Compound  Symmetry  Case  Theory  E_f [eV]
Mg2W3O8  No. 186  neutral Va_O center, oxygen-rich environment  ML-r²SCAN  5.33
CeTaC2  No. 59  neutral Va_C center, carbon-rich environment  ML-r²SCAN  1.13
Nd3LuTm4O12  No. 6  neutral Va_O center, oxygen-rich environment  ML-r²SCAN  6.85
rubidium copper trifluoride (RbCuF3)  No. 2  neutral Va_Cu center, copper-rich environment  ML-r²SCAN  3.35
Ir3Si5  No. 14  neutral Va_Ir center, iridium-rich environment  ML-r²SCAN+rVV10  3.84
LaAl2Ga4SnAu7  No. 65  neutral Va_Au center, gold-rich environment  ML-r²SCAN  0.73
NaAuO  P63/mmc  neutral Na vacancy, Na-rich  ML-r²SCAN  2.83
ScHfNb2C4  No. 160  neutral Va_C center, carbon-rich environment  ML-r²SCAN  0.03
Co5Rh3Al8  No. 221  neutral Va_Co center, cobalt-rich environment  ML-r²SCAN  0.88
C6H14N4O8S2  P-1  neutral O vacancy, O-rich  ML-r²SCAN+rVV10  2.26
Li2ZnHfZrN4  P2/c  neutral N vacancy, N-rich  ML-r²SCAN  3.48
LiZn2InS4  I-42m  neutral S vacancy, S-rich  ML-r²SCAN+rVV10  2.93
Sr5YSe6  No. 12  neutral Va_Se center, selenium-rich environment  ML-r²SCAN  5.20
RbBaTaO4  P212121  neutral O vacancy, O-rich  ML-r²SCAN  5.98
gadolinium oxyorthosilicate (Gd2SiO5)  No. 15  neutral Va_Si center, silicon-rich environment  ML-r²SCAN  13.23
MnRu3Si8  No. 12  neutral Va_Si center, silicon-rich environment  ML-r²SCAN  1.64